Estimates for ideal, clean interfaces

{"compound": "Pm-3n Nb3Sn(110) on R-3m RbHoSe2(10-14)", "method": "ML-predicted r²SCAN+rVV10", "remark": "this method failed a lab check: work of separation", "work of separation W_sep [J m⁻²]": 1.4}
{"compound": "orthorhombic RbO(011)/orthorhombic Na2PtO2(001)", "method": "ML-predicted r²SCAN+rVV10", "work of separation W_sep [J m⁻²]": 0.6}
{"compound": "Fd-3m ZrMo2(100) on Pm-3m HoRh(100)", "method": "ML-predicted r²SCAN+rVV10", "work of separation W_sep [J m⁻²]": 4.7}
{"compound": "cubic PbTiO3(110)/cubic CdF2(110)", "method": "ML-predicted r²SCAN+rVV10", "work of separation W_sep [J m⁻²]": 1.4}
{"compound": "cubic SrHg(100)/orthorhombic BaPd(010)", "method": "ML-predicted r²SCAN+rVV10", "work of separation W_sep [J m⁻²]": 1.1}
{"compound": "orthorhombic NiGe(001)/hexagonal AuSn(10-10)", "method": "ML-predicted r²SCAN+rVV10", "work of separation W_sep [J m⁻²]": 1.6}
{"compound": "P41212 MgAs4(101) on Pmc21 InGaN2(010) [wurtzite (10-10)]", "method": "ML-predicted r²SCAN+rVV10", "work of separation W_sep [J m⁻²]": 1.5}
{"compound": "cubic ScF3(110)/monoclinic ZrS3(001)", "method": "ML-predicted r²SCAN+rVV10", "work of separation W_sep [J m⁻²]": 0.1}
{"compound": "P-AuBr(001)/rock-salt KI(110)", "method": "ML-predicted r²SCAN+rVV10", "work of separation W_sep [J m⁻²]": 0.1}
{"compound": "fcc Co(111)/monoclinic Ga2O3(100)", "method": "ML-predicted r²SCAN+rVV10", "remark": "this method failed a lab check: work of separation", "work of separation W_sep [J m⁻²]": 1}
{"compound": "cubic TiCoSb(110)/rhombohedral CuGaO2(11-20)", "method": "ML-predicted r²SCAN+rVV10", "work of separation W_sep [J m⁻²]": 1.6}
{"compound": "P-6m2 NbN(10-12) on Fd-3m Ge(100)", "method": "ML-predicted r²SCAN+rVV10", "remark": "this method failed a lab check: work of separation", "work of separation W_sep [J m⁻²]": 2.7}
{"compound": "cubic Ir(111)/C15 ScNi2(110)", "method": "ML-predicted r²SCAN+rVV10", "work of separation W_sep [J m⁻²]": 5}
{"compound": "P63/m Nb3Te4(10-10) on Pm-3m AuZn(100)", "method": "ML-predicted r²SCAN+rVV10", "work of separation W_sep [J m⁻²]": 1.5}
{"compound": "orthorhombic YGe(010)/tetragonal Sn(110)", "method": "ML-predicted r²SCAN+rVV10", "work of separation W_sep [J m⁻²]": 1.7}
{"compound": "I4/mcm Ta2B(101) on Fddd RuAl2(111)", "method": "ML-predicted r²SCAN+rVV10", "remark": "this method failed a lab check: work of separation", "work of separation W_sep [J m⁻²]": 4.8}